Approximate values: calculated results with some random noise added.

The value we adopt for the approximate r2SCAN+rVV10 with HSE06 band edges ΔEc (YScO3 relative to PbSe) of orthorhombic YScO3(100) on a cubic PbSe(110) substrate is 3.8 eV.
Approximate DFT (r2SCAN) migration energy (Em) parallel to [0 0 1] for Au interstitial migration in orthorhombic Si2N2O (Cmc21, orthorhombic, q=+1): 0.94 eV.
For Sb for Si in plane 1 (site 2, with 1 Ti and 4 Si as neighbours) at a contact of amorphous Ti0.50Si0.50 on Si, wide sample 9, the approximate r2SCAN (VASP, unrelaxed, k points: 3, spin orbit: False) electron Schottky barrier shift ΔφBn is about -0.1 eV.
The approximate DFT (r2SCAN) segregation energy at the most favourable site for the Bi impurity in Rh at T = 450 K is about -1.04 eV.
Entry for the (F_i–Ga_Zr) defect complex in baddeleyite (ZrO2) (remark: the host may rearrange around F_i(0); F_i can rearrange into a lower defect): approximate hybrid DFT (HSE06) E_bind for Ga_Zr^{0} + F_i^{0} ⇌ (Ga_Zr-F_i)^{0} (positive if bound) = 2.03 eV.
Evaluating the (0/-) level's depth below the conduction band minimum for the (V_N–Si_B) defect complex in zinc-blende BN with approximate hybrid DFT (HSE06) gives about 1.4 eV.
At the approximate HSE06 + spin-orbit coupling level, the ΔEv (ZnS0.3125Se0.6875 relative to Hg0.25Mg0.75S) for the interface of ZnSe0.6875S0.3125 with Mg0.75Hg0.25S on ZnSe(001) is 0.7 eV.
With exchange and correlation described by approximate r2SCAN+rVV10 with HSE06 band edges, the ΔEc (Ca2Ta2O7 relative to Au2O3) for cubic Ca2Ta2O7(110) on an orthorhombic Au2O3(010) substrate is about 2.13 eV.
For the (V_Si–As_Si) defect complex in α-quartz SiO2 (remark: As_Si–v_Si(-3) may not be converged; As_Si–v_Si(-5) can rearrange into a lower defect; the host may rearrange around As_Si–v_Si(-5); As_Si–v_Si(-5) may not be converged), we find the approximate hybrid DFT (HSE06) (3-/5-) level relative to the valence band maximum to be about 7.04 eV.
For the Em in the (0 0 1) plane for Ge interstitial migration in hexagonal La2O3 (P-3m1, trigonal, q=0) (remark: The lowest form's or the saddle's largest moves, in the smaller cell and then in HSE06, add up to over 0.8 Å, so HSE06's value is less sure), the approximate hybrid DFT (HSE06) value is 0.72 eV.
[approximate DFT (r2SCAN)] The lowest energy found at a separation of 4.4 Å relative to the nearest-neighbor pair (charge state +1) for the (Ti_Si–P_C) defect complex in 4H-SiC is 0.28 eV.
The approximate r2SCAN (VASP, relaxed) number for the electron Schottky barrier shift ΔφBn of wide sample 9 of the a-Ti0.50(Si,Ge)0.50/Si0.5Ge0.5 interface with the Ge atom at film site 5 replaced by B (coordination shell of 2 Ti, 2 Ge and 2 Si) is 0.09 eV.
The approximate dielectric-dependent hybrid + spin-orbit coupling number for the ΔEc (AgTaO3 relative to LaAl0.75In0.25O3) of the interface of LaIn0.25Al0.75O3 with AgTaO3 on LaAl0.75In0.25O3(001) (remark: this method failed a lab check: barrier for electrons) is about -2.2 eV.
Going by approximate hybrid DFT (HSE06), the metastable (+/0) level's depth below the conduction band minimum for O on As's site next to a vacancy of As in zinc-blende GaAs (F-43m) (remark: the host may rearrange around O_As–v_As(0); O_As–v_As can rearrange into a lower defect) should be 0.89 eV.
With approximate HSE06 + spin-orbit coupling, the ΔEv (GaAs relative to In0.5Ga0.5As0.25P0.75) for GaAs/In0.5Ga0.5As0.25P0.75 on GaAs(001) is about 0.36 eV.
